Surrogate-model predictions

HfZrO<sub>4</sub>(101) [P-1] [baddeleyite (-101)] covered by Hf<sub>2</sub>Si(101) [I4/mcm] by ML-estimated r2SCAN+rVV10 (remark: this method failed a lab check: work of separation) -> interfacial work of separation 1.97 J/m2